Machine-learning estimates, not calculations

monoclinic HfO2 (P21/c), extra, interstitial Na atom beside an extra, interstitial F atom by estimated HSE06 → binding energy for E_F pinned at mid-gap 0.67 eV
wurtzite GaN (P63mc), Ta_Ga substitution beside barium replacing a gallium atom by ML-predicted HSE06 → binding energy (positive if they attract) (Ba_Ga(0) + Ta_Ga(+2) → Ba_Ga–Ta_Ga(+2)) 0.5 eV
β-Ga2O3, substitutional Mo on the Ga site directly beside an interstitial Ga atom by ML-estimated HSE06 (remark: shallow levels aren't counted) → ε(+3/+2) above the valence band maximum 3.36 eV
tungstenite (WS2) (P63/mmc), Ga on W's site next to Ta on W's site by ML-estimated HSE06 (remark: shallow levels aren't counted) → ε(-1/-2) − E_V 0.75 eV